According to ML-r²SCAN, Li4Sc3Sb4 (Immm) has a Debye temperature of 339 K. According to ML-r²SCAN, Sc3GaSn2 (P4/mmm) has a Debye temperature of 304 K.